cubic BaMoO3(100) on top of cubic YB6(110), fit 3; ML-r2SCAN+rVV10 (remark: this method failed a lab check); work of separation W_sep 2.4 J m⁻²
rhombohedral MoB2(01-12) on top of tetragonal SrHBr(001); ML-r2SCAN+rVV10 (remark: this method failed a lab check); work of separation W_sep 0.6 J m⁻²